These calculated values have been blurred a little, so none is exact

The nearest-neighbour configuration of the Ge_Al substitutional defect and the Ge-on-Al substitution in wurtzite AlN (P63mc) was studied in approximate HSE06, where its +2/0 transition level relative to the CBM (downward) equals 1.63 eV.